ML-r²SCAN predicts that a Ni₃Co gate on amorphous HfO₂ (remark: a learned potential made the glass; this method failed a lab check) has a WF_eff of 4.31 eV.
ML-r²SCAN gives a Sc₅Si₃ contact to AlGaN₂ (000-1) a γ_int of -0.58 J/m^2.
ML-r²SCAN gives Sr(SCN)₂(011) (No. 43) a surface energy of 0.23 J/m^2.
ML-HSE06 gives Ba₉Sr₄Ca₈O₂₁ (No. 11) a high-frequency dielectric constant of 3.55.
ML-r2SCAN+rVV10 with HSE06 band edges predicts that a H interstitial defect (Hᵢ) in KCuS (No. 62) (remark: further charges may be stable) has a (+/0) thermodynamic transition level above the valence band edge of 1.02 eV.
ML-r²SCAN gives Li3Y3ZrSe8 (R-3m) a shear modulus G of 25.1 GPa.
ML-HSE06 predicts that Mn-site Al (Al_Mn) in Mn₂TeSe (No. 8) (remark: further charges may be stable) has a (+/0) thermodynamic transition level above the valence band edge of 1.72 eV.
ML-r2SCAN and r2SCAN+rVV10 gives HfPa₂FeS₈ (No. 14) a static εr of 25.9.
ML-r2SCAN with HSE06 band edges predicts that O-site Br (Br_O) in Mg₂SiO₄ (No. 74) (remark: further charges may be stable) has a (+/0) thermodynamic transition level above the valence band edge of 6.27 eV.
ML-PBEsol predicts that NdZnSi (No. 187) (remark: 4f levels left out) has an estimated VBM–CBM gap of 0.00 eV.
ML-r2SCAN, quasi-harmonic to first order predicts that YAuSe₂ (No. 46) has a r²SCAN orientation-averaged coefficient of linear thermal expansion at 300 K of 13.3 10⁻⁶/K.
ML-DD-RSH-CAM gives a H interstitial defect (Hᵢ) in ScVO₄ (No. 88) (remark: further charges may be stable) a (+/0) thermodynamic transition level above the valence band edge of 2.33 eV.
ML-r²SCAN predicts that a neutral N monovacancy (V_N) in Sc₂AlN₃ (No. 62) (N-rich) has an energy of formation of 3.31 eV.
ML-DD-r2SCANH with spin-orbit coupling predicts that BaCr₂Te₄ (No. 11) has an estimated VBM–CBM gap of 0.67 eV.
ML-r2SCAN with HSE06's shift predicts that amorphous Ge10Se41Te49 (remark: a learned potential made the glass; this method failed a lab check) has an estimated Tauc bandgap Eg of 0.81 eV.
ML-r²SCAN gives UTa₃Mo₃N₈(011) (No. 71) an electron work function of 3.97 eV.
ML-HSE06 predicts that ZnMn₂TeO₆ (No. 146) has an estimated VBM–CBM gap of 2.40 eV.
ML-HSE06 predicts that Ti-site Al (Al_Ti) in Ti₄Sb₂O₁₁ (No. 14) (remark: further charges may be stable) has a (+/0) thermodynamic transition level above the valence band edge of 0.48 eV.
ML-r2SCAN with HSE06 band edges gives La-site Mg (Mg_La) in La₂WO₆ (No. 19) (in the growth that favours it most) (remark: further charges may be stable) a midgap formation energy of 1.08 eV.
ML-r²SCAN predicts that KLiSe (No. 62) has a static εr of 8.1.
ML-r2SCAN+rVV10 predicts that a film of RhSi (111) on Bi₂TeO₅ (100) (remark: this method failed a lab check) has a work of separation of 1.32 J/m^2.
ML-r2SCAN+rVV10 with HSE06 band edges gives rhombohedral BaTiO₃ (11-20) with an As₂O₅ (100) overlayer a valence-band edge of the film above that of the substrate of -1.39 eV.
ML-r²SCAN predicts that Sr₄Mg₃Zr₃O₁₃(110) (No. 218) has an ionization potential (IP) of 5.56 eV.
ML-PBEsol predicts that ZrTi (Pmma) has an estimated VBM–CBM gap of 0.00 eV.
ML-r²SCAN gives Al₃BN₄(102) (No. 121) (from the bulk band edges) an ionization potential (IP) of 6.20 eV.
ML-r²SCAN predicts that Sr₂VN₃(001) (No. 64) (from the bulk band edges) has an ionization potential (IP) of 4.26 eV.
an ML model of a dielectric-dependent hybrid+SOC gives a β-(AlₓGa₁₋ₓ)₂O₃ (x = 0.375)/β-(AlₓGa₁₋ₓ)₂O₃ (x = 0.75) heterostructure, strained to β-Al₀.₂₅Ga₁.₇₅O₃ (010) (remark: this method failed a lab check) a conduction-band edge of the second layer above that of the first layer of 0.71 eV.
ML-r2SCAN+rVV10 predicts that P21/m HfS3(001) on P-3m1 Ge2Sb2Te5(0001) (remark: this method failed a lab check) has a work of separation of 0.28 J/m^2.
ML-HSE06 gives Ba₃CaPa₂O₉ (No. 4) an estimated VBM–CBM gap of 5.31 eV.
ML-HSE06 predicts that S-site Br (Br_S) in BS₂ (No. 14) (remark: further charges may be stable) has a (+/0) thermodynamic transition level above the valence band edge of 1.10 eV.
ML-HSE06+SOC gives an InₓGa₁₋ₓAs (x = 0.3125)/InₓAl₁₋ₓP (x = 0.125) heterostructure, strained to AlAs (001) (remark: this method failed a lab check) a conduction-band edge of the second layer above that of the first layer of 0.13 eV.
ML-r²SCAN predicts that SrAlMgB (No. 216) has an ωp of 4.07 eV.